Ru3W on amorphous HfSiO4 with 2 O/nm² between them
functional: ML-r2SCAN
remark: a learned potential made the glass; this method failed a lab check
effective work function (EWF): 4.73 eV